# Predictions of a model fitted to DFT for materials that may not exist (not simulated directly)

1. Ti8GeSi7 [P-1]: ML-r2SCAN, quasi-harmonic to first order average linear CTE at 300 K (r2SCAN) 8.3 ppm/K
2. C4H11TiO6P2 [#2]: ML-r2SCAN+rVV10 hole mass 20.4 m₀
3. SrCa2PdS4 [P31]: ML-DFT-r2SCAN high-frequency dielectric constant ε_∞ (r2SCAN) 6.72
4. Cr2Cu3Ge7 [#107]: ML-DFT-r2SCAN Drude plasma frequency 2.99 eV